Rough figures, taken from calculations and perturbed at random

Within approximate HSE06, substitutional Ti on the Al site in the first coordination shell of Hf at a site normally held by Al in wurtzite AlN in P63mc (remark: at or just beyond a band edge in HSE06) is found to have a ε(-1/-2) − E_V of 5.85 eV.
The 1NN complex of N at a site normally held by O with the La_Hf substitutional defect in polar orthorhombic HfO2 was studied in approximate HSE06, where its (0/-2) level measured from the valence band maximum equals 2.38 eV.
A vacancy on the Si site paired with an O_i interstitial in 4H-SiC was studied in approximate HSE06 (remark: v_Si–O_i(0) can rearrange into a lower defect; v_Si–O_i can rearrange into a lower defect), where its +1/0 charge-state transition energy above the VBM equals 0.85 eV.